Estimates from a network trained on simulations for materials that may not exist.

formula, space group, functional, static dielectric constant
LiAgInF5, "C2/c, #15", ML-r2SCAN+rVV10 and HSE06, 6.5
SrCa2Zn2NiTe3O18, P1, ML-r2SCAN and HSE06, 12
strontium arsenide, "P-3m1, #164", ML-r2SCAN and r2SCAN+rVV10, 17
Zn3CdTe4, "Pmn2_1, #31", ML-r2SCAN, 10
Mg3Cd2Se5, "I-4m2, #119", ML-r2SCAN, 8
P12PdO20, "I222, #23", ML-r2SCAN+U and HSE06, 5.6
ZnNiP2O7, "P2_1/c, #14", ML-r2SCAN+U and HSE06, 8
Ca2In2Te3, "R-3m, #166", ML-r2SCAN and r2SCAN+rVV10, 24